According to ML-r²SCAN+rVV10, TaP(001)/CuInS2(110) (remark: this method failed a lab check) has a work of separation of 2.92 J/m².

At the ML-r²SCAN+rVV10 level, Pm-3m NbRh3(111) on Pm-3m FeCo(110) (remark: this method failed a lab check) shows a work of separation of 5.26 J/m².

According to ML-r²SCAN+rVV10, CoAl(110)/CdZnTe2(001) [zincblende (100)] (remark: this method failed a lab check) has a work of separation of 1.25 J/m².

At the ML-r²SCAN+rVV10 level, Pm-3m FeRh(100) on I41/a SrMoO4(001) (remark: this method failed a lab check) shows a work of separation of 1.32 J/m².

According to ML-r²SCAN+rVV10, K2PtCl4(100)/Sr2Nb2O7(010) (remark: this method failed a lab check) has a work of separation of 0.38 J/m².

According to ML-r²SCAN+rVV10, HfSe3(101)/Au(100) (remark: this method failed a lab check) has a work of separation of 1.08 J/m².

At the ML-r²SCAN+rVV10 level, Re(0001)/ZrIr3(111) (remark: this method failed a lab check) shows a work of separation of 5.91 J/m².

According to ML-r²SCAN+rVV10, TaRu(101)/YF3(111) (remark: this method failed a lab check) has a work of separation of 1.26 J/m².

According to ML-r²SCAN+rVV10, F-43m InSb(110) on F-43m BeSe(110) (remark: this method failed a lab check) has a work of separation of 0.16 J/m².

At the ML-r²SCAN+rVV10 level, Hf(0001)/ThOTe(001) (remark: this method failed a lab check) shows a work of separation of 1.58 J/m².

At the ML-r²SCAN+rVV10 level, IrO2(110)/SrTiO3(100) (remark: this method failed a lab check) shows a work of separation of 2.01 J/m².

According to ML-r²SCAN+rVV10, Pnma Nb2C(201) on Fm-3m HfO2(111) (remark: this method failed a lab check) has a work of separation of 1.88 J/m².

At the ML-r²SCAN+rVV10 level, Pnnm Pd2B(010) on Fm-3m SnTe(110) (remark: this method failed a lab check) shows a work of separation of 1.44 J/m².

According to ML-r²SCAN+rVV10, BaF2(110)/Mo5Si3(100) (remark: this method failed a lab check) has a work of separation of 1.03 J/m².

At the ML-r²SCAN+rVV10 level, BaF2(110)/NbSb2(10-1) (remark: this method failed a lab check) shows a work of separation of 0.28 J/m².

At the ML-r²SCAN+rVV10 level, Mg(0001)/Er(10-10), fit 3 (remark: this method failed a lab check) shows a work of separation of 1.78 J/m².

At the ML-r²SCAN+rVV10 level, Pmmn RuB2(100) on Cmmm BiTi8O7(010) (remark: this method failed a lab check) shows a work of separation of 2.69 J/m².

At the ML-r²SCAN+rVV10 level, Zr(0001)/TlAgTe(001) (remark: this method failed a lab check) shows a work of separation of 2.27 J/m².

According to ML-r²SCAN+rVV10, Ba2TiSi2O8(100)/InP(111)B (remark: this method failed a lab check) has a work of separation of 0.88 J/m².

According to ML-r²SCAN+rVV10, SrBi2O4(100)/Lu2WO6(100), fit 2 (remark: this method failed a lab check) has a work of separation of 0.80 J/m².

According to ML-r²SCAN+rVV10, InGaSb2(001) [zincblende (100)]/TiO2(100) (P42/mnm), fit 3 (remark: this method failed a lab check) has a work of separation of 0.44 J/m².

At the ML-r²SCAN+rVV10 level, TaS2(0001)/NiAl(110) (remark: this method failed a lab check) shows a work of separation of 1.28 J/m².

At the ML-r²SCAN+rVV10 level, Y2Si2O7(110)/CaTiO3(100) (remark: this method failed a lab check) shows a work of separation of 1.35 J/m².

According to ML-r²SCAN+rVV10, W2C(010)/ZnO(0001)A, fit 2 (remark: this method failed a lab check) has a work of separation of 3.64 J/m².